Estimated by a model fitted to DFT

Q: What does surrogate hybrid DFT (HSE06) give for the Ag-Lu pair (Ag$_{Hf}$–Lu$_{Hf}$) in monoclinic hafnium dioxide [P2$_{1}$/c]?
A: The E$_{b}$ for Ag$_{Hf}$[3−] + Lu$_{Hf}$[1−] -> (Ag$_{Hf}$–Lu$_{Hf}$)[4−] (positive = bound) is -0.49 eV.

Task: estimate the ML-predicted hybrid DFT (HSE06) result for the P-vacancy pair (P$_{O}$–V$_{O}$) in α-aluminium oxide [R-3c].
Answer: E$_{b}$ for P$_{O}$[1−] + V$_{O}$[1+] -> (P$_{O}$–V$_{O}$)[0] (positive = bound) 1.48 eV

Task: estimate the ML-predicted hybrid DFT (HSE06) result for the Si-vacancy pair (Si$_{C}$–V$_{Si}$) in 4H-silicon carbide.
Answer: E$_{b}$ for Fermi level at the conduction band minimum (positive = bound) 2.04 eV

Q: What does ML-estimated hybrid DFT (HSE06) give for the Y-F pair (Y$_{In}$–F$_{i}$) in IGZO [P2/m] (an ordered alloy)?
A: The E$_{b}$ for Y$_{In}$[0] + F$_{i}$[0] -> (Y$_{In}$–F$_{i}$)[0] (positive = bound) is 0.52 eV.

Task: estimate the ML-predicted hybrid DFT (HSE06) result for the Ge-F pair (Ge$_{C}$–F$_{i}$) in diamond (carbon).
Answer: E$_{b}$ for Ge$_{C}$[0] + F$_{i}$[1−] -> (Ge$_{C}$–F$_{i}$)[1−] (positive = bound) -0.27 eV

Task: estimate the surrogate hybrid DFT (HSE06) result for Al on Zn's site next to C on S's site in zinc-blende ZnS [F-43m].
Answer: E$_{b}$ for Fermi level at the conduction band minimum (positive = bound) 1.51 eV

Q: What does surrogate hybrid DFT (HSE06) give for the Ge-Na pair (Ge$_{In}$–Na$_{In}$) in c-indium sesquioxide?
A: The E$_{b}$ for neutral pair from neutral constituents (positive = bound) is 2.61 eV.

Q: What does ML-predicted hybrid DFT (HSE06) give for In on Ga's site next to Nb on Ga's site in zinc-blende GaAs [F-43m]?
A: The E$_{b}$ for Fermi level at the conduction band minimum (positive = bound) is 0.06 eV.

Q: What does ML-hybrid DFT (HSE06) give for the Sc-Sn pair (Sc$_{Ge}$–Sn$_{Ge}$) in zinc-blende SiGe [F-43m] (an ordered alloy)?
A: The E$_{b}$ for Fermi level at the conduction band minimum (positive = bound) is 0.01 eV.

Task: estimate the surrogate hybrid DFT (HSE06) result for the Na-Na pair (Na$_{i}$–Na$_{i}$) in diamond cubic silicon.
Answer: E$_{b}$ for Na$_{i}$[1+] + Na$_{i}$[1+] -> (Na$_{i}$–Na$_{i}$)[2+] (positive = bound) -0.36 eV

Task: estimate the ML-estimated hybrid DFT (HSE06) result for the Cr-F pair (Cr$_{i}$–F$_{i}$) in m-zirconium oxide.
Answer: E$_{b}$ for Cr$_{i}$[1+] + F$_{i}$[1−] -> (Cr$_{i}$–F$_{i}$)[0] (positive = bound) 0.48 eV

Task: estimate the surrogate hybrid DFT (HSE06) result for the Hf-Na pair (Hf$_{Ga}$–Na$_{Ga}$) in wurtzite gallium(III) nitride [P6$_{3}$mc].
Answer: E$_{b}$ for Fermi level at the conduction band minimum (positive = bound) 1.09 eV